Surrogate-model predictions

Compound, Space group, Case, Theory, Binding energy (positive if they attract) (Mn_Al(-1) + O_i(-2) → Mn_Al–O_i(-3)) [eV]
α-Al2O3, R-3c, Mn on Al's site next to interstitial O, ML-DFT-HSE06, -0.26